Estimates, from a fitted model

For each compound: ML-estimated highest phonon frequency ω_max [cm-1]; ML-estimated bulk modulus [GPa]
Ta5Se4 is 238 100
K3NbH8 is 1907 18
AsFeO6Sr2 is 787 160
BaNb3S6 is 429 72
LaCo3B4O12 is 1328 170
Y2Ag2Bi2Se7 is 190 51
Sr5Ti2NiWO13 is 843 140
K2NiC2 is 1816 33